Surrogate-model predictions

Compound	Method	Remark	Work of separation [J/m²]
P63/mmc Lu(0001) on Fm-3m SrF2(111)	surrogate r²SCAN+rVV10	this method failed a lab check: work of separation	0.86
film of rhombohedral SrSn2As2(0001) on tetragonal ZrO2(101)	surrogate r²SCAN+rVV10	this method failed a lab check: work of separation	0.39
film of hexagonal Pt2Si3(0001) on cubic Pb(110)	surrogate r²SCAN+rVV10	-	1.58
film of cubic Rh(100) on monoclinic LaTaO4(100)	surrogate r²SCAN+rVV10	this method failed a lab check: work of separation	1.39
film of cubic Ir(111) on monoclinic Pd5B2(100)	surrogate r²SCAN+rVV10	-	3.89
film of cubic NdPt2(110) on orthorhombic CaSnO3(100)	surrogate r²SCAN+rVV10	this method failed a lab check: work of separation	2.47
film of tetragonal Co2B(101) on cubic TaC(100)	surrogate r²SCAN+rVV10	-	3.49
film of cubic RuAl(110) on cubic Co2MnSn(100)	surrogate r²SCAN+rVV10	-	4.39